At the ML-r²SCAN+rVV10 level, the (010) surface of YHf2Sb (Cmcm) shows a surface formation energy of 1.05 J/m².
According to ML-DFT (r2SCAN), amorphous Ta41Si41Al18 oxide (remark: a learned potential made the glass) has an energy of formation of -2.96 eV per atom.
At the ML-DFT (r2SCAN) level, a (0001)-oriented surface of rhombohedral Sc2B2N (R-3m, No. 166) shows a work function φ of 4.42 eV.
At the ML-r²SCAN+rVV10 with HSE06 band edges level, P2/c ZnWO4(110) on Pm-3m Ca3BiN(110) shows a valence band offset of ZnWO4 with respect to Ca3BiN of -4.36 eV.
According to ML-r²SCAN+rVV10, Ag(001) on TiN(110) (rock salt structure) (remark: this method failed a lab check) has a separation work of 1.98 J/m².
According to ML-DFT (r2SCAN), tetragonal Ta2Ti (P42/mnm, No. 136) (remark: without LO-TO splitting) has a highest phonon wavenumber at q = 0 (without LO–TO splitting) of 268 cm⁻¹.
According to ML-HSE06 with spin-orbit coupling where it matters, averaged at 300 K, orthorhombic FeAl2Ge3C3N3 (Pca21, No. 29) (carriers: holes) has an average hole effective mass (HSE06) of 1.11 m_e.
According to ML-DFT (r2SCAN), Ba2Sr4Ga3Pt6Au7 (P-3m1) has a plasma energy ħω_p of 3.49 eV.
At the ML-DFT (r2SCAN) level, CaMg3HfN4 (Cm) shows a conduction-band effective mass of 0.45 m_e.
According to ML-DFT (r2SCAN), monoclinic Pt3Ni7 (C2/m, No. 12) has an estimated band gap of 0.00 eV.
According to ML-DFT (r2SCAN), NaPt3O6 (Cmmm) has an elastic shear modulus of 74 GPa.
According to ML-DFT (r2SCAN), crystalline V3WN4 on an a-HfO2 substrate (remark: a learned potential made the glass) has an unrelaxed W_sep of 2.00 J/m².